Output of a DFT surrogate for materials that may not exist.

Task: estimate the ML-r2SCAN with HSE06 band edges result for a N substitutional on Si in silicon pyrophosphate (SiP2O7) (P63/m, #176) (remark: further charges may be stable).
Answer: transition level above valence band (0/-1) 3.26 eV

Q: What does ML-r2SCAN+rVV10 give for the cubic BaMoO3(100)/tetragonal CuBSe2(101) interface, lattice match 2 (remark: this method failed a lab check)?
A: The work of separation is 1.11 J/m².

Task: estimate the ML-r2SCAN+U result for W2VTaCs2O12 (P2, #3).
Answer: hole mass 4.7 m_e

Q: What does ML-DFT (r2SCAN) give for a crystalline Ba3Zr/a-HfO2 stack (remark: a learned potential made the glass)?
A: The unrelaxed work of separation is 2.78 J/m².

Task: estimate the ML-DFT (r2SCAN) result for the boron–cobalt anti-site defect pair in AlCo20B14 (Fm-3m, #225) (charge: 0).
Answer: energy to exchange two nearby atoms 3.08 eV

Task: estimate the ML-HSE06 with spin–orbit coupling result for the In0.375Al0.625Sb–In0.375Al0.625As0.375Sb0.625 heterointerface, strained to InAs0.8125Sb0.1875 (110) (remark: this method failed a lab check).
Answer: electron barrier from the first layer into the second -0.35 eV

Task: estimate the ML-r2SCAN+rVV10 result for the (411) surface of Y4MgIn3 (I4/mmm).
Answer: work function 3.55 eV

Task: estimate the ML-DFT (r2SCAN) result for FeRu2Al4Si (P4/mmm).
Answer: predicted band gap 0.00 eV

Task: estimate the ML-DFT (r2SCAN) result for Sc6HfZr2 (Amm2).
Answer: plasma frequency 2.24 eV

Task: estimate the ML-DFT (r2SCAN) result for TaHfGe2Sb2 (I4/m, #87).
Answer: plasma frequency 3.42 eV

Q: What does ML-DFT-PBEsol give for a (0 1 1) slab of Nb3AlO9 (P21, #4)?
A: The ionization potential is 7.50 eV.

Q: What does ML-r2SCAN+rVV10 with HSE06 band edges give for a Mg substitutional on In in beta-NaFeO2-type lithium indium diselenide (at the chemical potential limit most favorable to the defect) (remark: further charges may be stable)?
A: The formation energy with Fermi level in mid gap is 0.39 eV.

Q: What does ML-hybrid DFT (HSE06) give for Pa2Te3SCl2O16 (P21/m, #11)?
A: The electronic permittivity is 3.57.

Task: estimate the ML-hybrid DFT (HSE06) result for OsCa3N3 (Cmcm, #63).
Answer: predicted band gap 0.64 eV

Task: estimate the ML-HSE06 with spin–orbit coupling result for In0.1875Al0.6875Ga0.125N/Al0.25Ga0.75N on Cd0.0625Zn0.9375O(0001) (remark: this method failed a lab check).
Answer: hole barrier from the first layer into the second -0.18 eV

Q: What does ML-r2SCAN+rVV10 give for Mo-ended Mo3Si(110) (A15 structure) covered by TiAl(101) (remark: this method failed a lab check)?
A: The work of separation is 4.21 J/m².

Q: What does ML-r2SCAN+rVV10 give for the (100) surface of BaCl2 (Pnma) (from the bulk band edges)?
A: The ionization potential is 7.77 eV.

Q: What does ML-r2SCAN+rVV10 give for C-ended WC(0001) (tungsten carbide structure) covered by Al3Sc(111) (remark: this method failed a lab check)?
A: The work of separation is 5.41 J/m².

Task: estimate the ML-DFT-PBEsol result for Pt5Al (I4/mmm).
Answer: bulk modulus 262 GPa

Q: What does ML-DFT (r2SCAN) give for Ti3Sc2Si4 (P41212, #92) (remark: without LO-TO splitting)?
A: The highest zone-center phonon frequency is 439 cm⁻¹.

Task: estimate the ML-DFT (r2SCAN) result for a dilute Nb impurity in palladium (Pd) (Fm-3m, #225).
Answer: heat of solution from its element -2.61 eV

Task: estimate the ML-DFT (r2SCAN) result for AuTi on amorphous HfSiO4 (remark: a learned potential made the glass).
Answer: unrelaxed work of separation 1.68 J/m²

Task: estimate the ML-DFT (r2SCAN) result for Zr3BTe (Cmcm, #63).
Answer: shear modulus 74 GPa

Q: What does ML-r2SCAN+rVV10 give for Pm-3m Ti3AlC(100) on Fm-3m ScS(100) (remark: this method failed a lab check)?
A: The work of separation is 1.95 J/m².